Neural-network predictions for materials that may not exist:

Q: What does ML-DFT-r2SCAN give for BaCaSnPdO6 in P-1 (at 300 K)?
A: The tunnelling percent of conductivity is 14.9.

Q: What does ML-r²SCAN+rVV10 with HSE06 band edges give for O on Te's site in KNaTe in Pnma (in the growth that favours it most) (remark: further charges may be stable)?
A: The formation energy with Fermi level at valence band top (charge +2) is 1.03 eV.

Q: What does ML-DD-RSH-CAM give for Sn on In's site in AgIn2PSe2 in I-4m2 (remark: further charges may be stable)?
A: The transition level below conduction band (+1/0) is 0.01 eV.

Task: estimate the ML-r²SCAN shifted to the HSE06 gap result for Ga2Si5O13 in C2/c.
Answer: estimated onset above band gap 0.591 eV

Q: What does ML-DFT-r2SCAN give for Zn3InAlO6 in R3m?
A: The largest longitudinal e is 0.28 C/m².

Task: estimate the ML-DFT-r2SCAN result for Au4SrZn in P-6m2.
Answer: density 12.6 g/cm³

Q: What does ML-DFT-r2SCAN give for Ba2Ge3Mg2 in C2/m?
A: The unscreened plasma energy of free electrons is 1.64 eV.

Q: What does ML-DFT-r2SCAN give for Mg7Mo6 in R-3m?
A: The reflectance (550 nm) is 57.6 %.